Estimates, from a fitted model

In contrast, HfCl₂ has an ML-estimated melting point of 992 K.